Estimated by a model fitted to DFT

1. m-HfO2, Sr at a site normally held by Hf as a nearest neighbour of one As atom in place of a host O atom: surrogate HSE06 binding energy for E_F pinned at the conduction band's bottom -0.32 eV
2. wurtzite AlN (P63mc), interstitial O and Li on the Al sublattice side by side: estimated HSE06 fixed-charge binding energy for Li_Al(+1) + O_i(0) → Li_Al–O_i(+1) 1.79 eV
3. anatase TiO2, N_O-Sc_Ti complex: estimated HSE06 binding energy, neutral complex from neutral partners 1.19 eV
4. monoclinic ZrO2, Sn_Zr-W_Zr complex: ML-estimated HSE06 binding energy (positive if they attract) (Sn_Zr(0) + W_Zr(+2) → Sn_Zr–W_Zr(+2)) 0.26 eV
5. α-quartz SiO2, As on the O sublattice paired with a single Cu atom replacing Si at nearest-neighbour distance: ML-predicted HSE06 binding energy (positive if they attract) (between neutral defects) 6.55 eV
6. β-gallium oxide, O-site Cl neighboring the vanadium interstitial: surrogate hybrid DFT (HSE06) binding energy (positive if they attract) (Fermi level at mid-gap) -0.88 eV
7. zinc-blende BAs, first-neighbour pair formed by one Na atom in an interstitial position and the As_i defect: ML-predicted HSE06 binding energy at E_F = the valence band's top -0.06 eV
8. wurtzite GaN, Ge_Ga substitutional defect and substitutional Zn on the Ga site on neighbouring sites: estimated HSE06 binding energy (positive if they attract) (between neutral defects) 3.38 eV
9. 2H-WS2 (P63/mmc), Cl on the S site next to a K_i interstitial: estimated HSE06 charge-conserving binding energy for Cl_S(0) + K_i(+1) + e⁻ → Cl_S–K_i(0) 0.06 eV
10. 4H-SiC, Ga on Si's site next to interstitial Na: ML-estimated HSE06 stabilization energy of the pair in Ga_Si(-1) + Na_i(+1) → Ga_Si–Na_i(0) 0.67 eV
11. zinc-blende InP, W replacing an In atom next to a vacant P site: ML-HSE06 energy released by the reaction W_In(+1) + v_P(+1) → W_In–v_P(+2) 0.82 eV
12. α-Al2O3 (R-3c), one Cu atom in place of a host Al atom and substitutional Si on the Al site on neighbouring sites: ML-estimated HSE06 charge-conserving binding energy for Cu_Al(-2) + Si_Al(-1) → Cu_Al–Si_Al(-3) -0.03 eV
13. diamond, single Nb atom replacing C adjacent to interstitial H: ML-HSE06 binding energy of the pair in charge state +1 0.57 eV
14. Si-I, silver substituting for silicon next to a chlorine atom at an interstitial site: estimated HSE06 binding energy (attraction positive) for Ag_Si(0) + Cl_i(+1) → Ag_Si–Cl_i(+1) 0.87 eV
15. CuAu-I ordered InGaAs2, Nb replacing an In atom next to a Te_As substitution, an ordered alloy: ML-predicted HSE06 binding energy of the neutral pair 0.28 eV
16. wurtzite BeO, Se at a site normally held by O immediately neighbouring La on the Be sublattice: surrogate HSE06 binding energy of the pair in charge state -1 1.84 eV
17. InGaZnO4 (P2/m), nearest-neighbour pair of a vacant Zn site and Fe at a site normally held by In, an ordered alloy: estimated HSE06 binding energy with pair and constituents neutral 0.15 eV
18. tetragonal rutile SnO2, complex of gallium substituting for tin and sodium at a tin site: ML-HSE06 binding energy of the pair in charge state 0 1.35 eV
19. β-Si3N4, interstitial Li beside a vacancy on the Si site: ML-predicted HSE06 binding energy when E_F lies at the valence band's top 1.05 eV
20. bulk 2H-MoS2, Sr replacing a Mo atom next to a F atom at an interstitial site: ML-estimated HSE06 binding energy (positive if they attract) (Fermi level at the conduction band's bottom) -0.16 eV
21. tetragonal SrTiO3, In_Sr-N_O pair: ML-predicted HSE06 binding energy (Fermi level at the conduction band's bottom) 0.13 eV
22. zinc-blende ZnTe, interstitial H atom paired with Ti on the Zn sublattice at nearest-neighbour distance: ML-estimated HSE06 energy gain upon Ti_Zn(0) + H_i(-1) → Ti_Zn–H_i(-1) 0.26 eV
23. cubic Y2O3 (Ia-3), Li_Y-Zr_Y complex: surrogate HSE06 binding energy associated with Li_Y(0) + Zr_Y(+1) → Li_Y–Zr_Y(+1) 0.35 eV
24. germanium, complex of a N_Ge substitution and a Te atom occupying a Ge site: ML-estimated HSE06 binding energy of the +1 complex 1.77 eV
25. bixbyite In2O3, beryllium atom occupying an indium site paired with substitutional strontium on the indium sublattice: ML-predicted HSE06 binding energy in the neutral charge state 1.58 eV
26. MgO (Fm-3m), one Nb atom in place of a host Mg atom and a single Cl atom replacing O on neighbouring sites: ML-HSE06 stabilization energy of the pair in Cl_O(+1) + Nb_Mg(0) → Cl_O–Nb_Mg(+1) 0.35 eV
27. bulk hexagonal BN, single Hf atom replacing B with a vacancy left by a missing N atom as its nearest neighbour: ML-predicted HSE06 binding energy of the +2 complex 1.15 eV
28. litharge-type SnO, C on Sn's site next to a vacancy of Sn: ML-HSE06 binding energy at E_F = the conduction band's bottom 0.7 eV
29. α-quartz GeO2 (P3121), substitutional W on the Ge sublattice beside Cl in place of one O atom: ML-estimated HSE06 E_B (neutral) 0.65 eV
30. cubic CdTe, C on Te's site next to interstitial Cl: ML-HSE06 binding energy (positive if they attract) (C_Te(0) + Cl_i(+1) → C_Te–Cl_i(+1)) 0.93 eV